These calculated values have been blurred a little, so none is exact

We ran approximate r2SCAN on Si on Ti moving with a neighbouring V_Ti in the -4 charge state in TiO2 (I41/amd) (anatase) and found that its migration barrier (along [1 0 0]) is 2.19 eV. When interstitial P diffusion in ZnSe (F-43m) (zinc-blende, charge +1) is calculated with approximate r2SCAN, the migration barrier (in all three dimensions) is 0.51 eV. When the N interstitial in hcp Ti is calculated with approximate r2SCAN, the migration barrier (in all three dimensions) is 2.98 eV. We ran approximate r2SCAN on migration of interstitial Mg in GeO2 (P42/mnm) (rutile, charge +2) and found that its activation energy for migration (along [0 0 1]) is 0.62 eV. We ran approximate HSE06 on interstitial F diffusion in GaN (P63mc) (wurtzite, charge -1) and found that its hopping barrier for long-range diffusion (along [0 0 1]) is 1.84 eV. When Co atom at an interstitial site in charge state +3 in SrTiO3 (tetragonal, unpaired electrons: 2) is calculated with approximate r2SCAN (remark: If the spin changes on the way, to 4 unpaired electrons, the barrier in HSE06 could be as low as 1.76 eV), the energy barrier for diffusion (excluding formation) (in all three dimensions) is 1.13 eV. We ran approximate r2SCAN on Pt_i in the 0 charge state in zircon, ZrSiO4 and found that its hopping barrier for long-range diffusion (along [0 0 1]) is 0.89 eV. We ran approximate r2SCAN on Al hopping via vacancies in Au (Fm-3m) (fcc, on Au's site, paired with a vacancy of Au) and found that its migration energy (in all three dimensions) is 0.56 eV. When S(O) diffusing via V(O) with charge 0 in θ-Al2O3 is calculated with approximate HSE06 (remark: At the highest saddle the closed shell isn't the lowest electronic state), the activation energy for migration (along [0 1 0]) is 3.7 eV. When Bi_Si with a neighbouring V_Si carrying total charge +1 in SiC (P63mc) (4H, unpaired electrons: 2) is calculated with approximate r2SCAN, the rate-limiting migration barrier (within the (0 0 1) plane) is 6.37 eV. We ran approximate r2SCAN on the Pt_Mo-V_Mo pair in bcc Mo and found that its diffusion barrier (in all three dimensions) is 1.26 eV. We ran approximate HSE06 on the interstitial Cu atom in charge state +2 in CaF2 (Fm-3m) (fluorite-type, unpaired electrons: 1) and found that its kinetic barrier to long-range diffusion (in all three dimensions) is 1.93 eV.